The following values are all machine-learning estimates of the named functional's results, rather than calculations or measurements. Some random noise has been added.

Next is the nearest-neighbour pair of a single Cd atom replacing B and an interstitial Zr atom in cubic BN, where ML-estimated HSE06 puts the neutral-pair binding energy at 4.0 eV.
The ML-estimated HSE06 result for the overall binding energy of the SSeV cluster in germanium (remark: all defects neutral) is 4.6 eV.
For the segregation energy (best interface site versus semiconductor bulk, negative values favour pile-up) of a single Bi atom replacing Si at the interface of Si(111) with an overlayer of W5Si3 (remark: an idealized interface), ML-estimated r2SCAN yields -0.6 eV.
Within the ML-estimated HSE06 approximation, the binding energy (drop in energy from two distant neutral defects to one neutral pair) for interstitial Au in the first coordination shell of F occupying one Ge site in SiGe, ordered as zinc blende (the real alloy is random) takes the value 3.72 eV.
